Neural-network predictions

[ML-HSE06] B3Cu4S13SiY3 (space group P6_3, hexagonal), substitutional Mn impurity at the Y site (remark: further charges may be stable): (+/0) defect level above the top of the valence band = 0.01 eV
[ML-HSE06] AgCd₂GaSe₄ (space group I-42m), selenium-site fluorine (FSe) (remark: further charges may be stable): (+/0) defect level above the top of the valence band = 1.44 eV
[ML-HSE06] Ba₃SbN (space group P6₃/mmc), missing nitrogen atom (VN) (remark: further charges may be stable): (+/0) defect level above the top of the valence band = 1.48 eV
[ML-r2SCAN with HSE06 band edges] BaSi2(BO4)2 (space group P21/c), Mn on Si's site (remark: further charges may be stable): (+/0) defect level above the top of the valence band = 1.69 eV
[ML-r2SCAN with HSE06 band edges] Zn₃InGaO₆ (space group R3m), oxygen-site fluorine (FO) (remark: further charges may be stable): (+/0) defect level above the top of the valence band = 2.80 eV
[ML-r2SCAN+rVV10 with HSE06 band edges] CsNaTe (space group P4/nmm), Fe on Te's site (remark: further charges may be stable): (+/0) defect level above the top of the valence band = 1.23 eV
[ML-HSE06] CdTe (space group P6₃mc), cadmium-site neodymium (NdCd) (remark: further charges may be stable; 4f levels left out): (+/0) defect level above the top of the valence band = 1.62 eV
[ML-HSE06] Ta₂Rh₂GaSb (space group I-42d), missing rhodium atom (VRh) (remark: further charges may be stable): (+/0) defect level above the top of the valence band = 0.98 eV
[ML-r2SCAN with HSE06 band edges] Li₆Mo₂Te₃Se₄ (space group C2), antisite molybdenum on the tellurium sublattice (MoTe) (remark: further charges may be stable): (+/0) defect level above the top of the valence band = 0.63 eV
[ML-HSE06] ZnAl3ON3 (space group P1), Gd on Zn's site (remark: further charges may be stable; 4f levels left out): (+/0) defect level above the top of the valence band = 4.15 eV
[ML-HSE06] SbGeP3 (space group Pnma), P vacancy (remark: further charges may be stable): (+/0) defect level above the top of the valence band = 0.15 eV
[ML-HSE06] Y₂OS₂ (space group P2₁/c), yttrium-site zirconium (ZrY) (remark: further charges may be stable): (+/0) defect level above the top of the valence band = 2.90 eV
[ML-r2SCAN with HSE06 band edges] alpha-Mg₂C₃, hydrogen interstitial (Hᵢ) (remark: further charges may be stable): (+/0) defect level above the top of the valence band = 1.44 eV
[ML-HSE06] RbBa₂ReN₄ (space group P2₁), missing nitrogen atom (VN) (remark: further charges may be stable): (+/0) defect level above the top of the valence band = 2.51 eV
[ML-r2SCAN+rVV10 with HSE06 band edges] AuSeO₃ (space group P-1), oxygen-site fluorine (FO) (remark: further charges may be stable): (+/0) defect level above the top of the valence band = 1.11 eV
[ML-r2SCAN+rVV10 with HSE06 band edges] Li₄Mo₃S₅ (space group P-1), native lithium interstitial (Liᵢ) (remark: further charges may be stable): (+/0) defect level above the top of the valence band = 2.00 eV